Machine-learning estimates, not calculations

[ML-predicted r2SCAN+rVV10] Fm-3m Ag(100) on Fd-3m LaMg2(100): work of separation = 1.83 J/m²
[ML-predicted r2SCAN+rVV10] cubic TbHg(111) grown on cubic Si(100) (remark: this method failed a lab check: work of separation): work of separation = 2.74 J/m²
[ML-predicted r2SCAN+rVV10] tetragonal ZrH2(101) grown on rock-salt PaAs(100): work of separation = 1.66 J/m²
[ML-predicted r2SCAN+rVV10] tetragonal TaAs(001) grown on orthorhombic Ti6Ge5(110): work of separation = 3.56 J/m²
[ML-predicted r2SCAN+rVV10] Cmcm TiSi2(010) on Fd-3m Si(110) (remark: this method failed a lab check: work of separation): work of separation = 2.73 J/m²
[ML-predicted r2SCAN+rVV10] Fd-3m TiW(100) [bcc (100)] on P63/mmc Ti3Al(10-10): work of separation = 3.98 J/m²
[ML-predicted r2SCAN+rVV10] R-3m PdCoO2(0001) on Pm-3m HoTl(110): work of separation = 4.71 J/m²
[ML-predicted r2SCAN+rVV10] trigonal BaMg2Bi2(0001) grown on tetragonal AgYTe2(101): work of separation = 0.6 J/m²
[ML-predicted r2SCAN+rVV10] tetragonal Ti5Te4(110) grown on tetragonal MoSi2(001): work of separation = 1.4 J/m²
[ML-predicted r2SCAN+rVV10] cubic HfW2(111) grown on MAX-phase V2GaC(0001): work of separation = 5.69 J/m²
[ML-predicted r2SCAN+rVV10] orthorhombic NiSi(001) grown on hexagonal Zr(10-10): work of separation = 5.4 J/m²
[ML-predicted r2SCAN+rVV10] hexagonal TaSi2(0001) grown on trigonal Tm2O2S(0001) (remark: this method failed a lab check: work of separation): work of separation = 1.77 J/m²
[ML-predicted r2SCAN+rVV10] hexagonal AlB2(0001) grown on rhombohedral NaNO3(0001) (remark: this method failed a lab check: work of separation): work of separation = 3.1 J/m²
[ML-predicted r2SCAN+rVV10] δ-Ni2Si(100) grown on hexagonal CdS(11-20) (remark: this method failed a lab check: work of separation): work of separation = 1.67 J/m²
[ML-predicted r2SCAN+rVV10] hexagonal Ru(0001) grown on L12 ThRh3(110): work of separation = 4.43 J/m²
[ML-predicted r2SCAN+rVV10] rhombohedral KPrS2(10-14) grown on trigonal GeO2(10-10): work of separation = 1.3 J/m²
[ML-predicted r2SCAN+rVV10] hexagonal TaB2(10-11) grown on tetragonal AgInSe2(110) (remark: this method failed a lab check: work of separation): work of separation = 1.14 J/m²
[ML-predicted r2SCAN+rVV10] cubic CaS(100) grown on orthorhombic SrHfO3(010): work of separation = 1.76 J/m²
[ML-predicted r2SCAN+rVV10] P6/mmm YCo5(0001) on Pm-3m Ni3Ge(100): work of separation = 4.55 J/m²
[ML-predicted r2SCAN+rVV10] hexagonal YB2(11-20) grown on orthorhombic Bi2TeO6(010) (remark: this method failed a lab check: work of separation): work of separation = 3.19 J/m²
[ML-predicted r2SCAN+rVV10] Ni(111) on top of Ta-ended tungsten carbide-type TaN(10−11) (remark: this method has passed no lab check, and failed one on pairs that react): work of separation = 4.58 J/m²
[ML-predicted r2SCAN+rVV10] hcp Os(10-11) grown on L12 HfIr3(110): work of separation = 5.68 J/m²
[ML-predicted r2SCAN+rVV10] Pnma Cr3C2(001) on Fm-3m Rh2P(100): work of separation = 5.49 J/m²
[ML-predicted r2SCAN+rVV10] hexagonal YCu5(10-10) grown on hexagonal Nb2GaC(0001): work of separation = 3.63 J/m²
[ML-predicted r2SCAN+rVV10] cubic InAs(100) grown on orthorhombic BaH2(001): work of separation = 0.89 J/m²
[ML-predicted r2SCAN+rVV10] rhombohedral GeTe(11-20) grown on tetragonal Cu2HgSiTe4(110): work of separation = 0.67 J/m²
[ML-predicted r2SCAN+rVV10] P63/mmc Mg(0001) on I41md NbP(103): work of separation = 1.81 J/m²
[ML-predicted r2SCAN+rVV10] bcc K(110) grown on cubic TiCoSb(110) (remark: this method failed a lab check: work of separation): work of separation = 1.07 J/m²
[ML-predicted r2SCAN+rVV10] hexagonal SrAs(10-10) grown on orthorhombic Rh2S3(001): work of separation = 2.3 J/m²
[ML-predicted r2SCAN+rVV10] α-Pt2Si(101) grown on tetragonal Ta2Si(211): work of separation = 3.64 J/m²
[ML-predicted r2SCAN+rVV10] Pm-3m CoGa(110) on I4/mcm Ir3Si(110): work of separation = 4.29 J/m²
[ML-predicted r2SCAN+rVV10] cubic YPt3(110) grown on orthorhombic YGe3(010): work of separation = 4.4 J/m²